ML-r2SCAN with hybrid band edges gives an Al0.7Sc0.3O1.29N0.14/MoS2 monolayer stack (remark: a learned potential made the glass; this method failed a lab check) an electron barrier of 2.4 eV.